Phosphorus at the sulfur position in lead hafnium sulfide (Pb2HfS4) (space group Pbam) (growth conditions giving the lowest defect formation energy) was studied in ML-r²SCAN with HSE06 band edges (remark: further charges may be stable), where its formation energy ΔE_f with the Fermi level at the center of the bandgap equals 0.8 eV.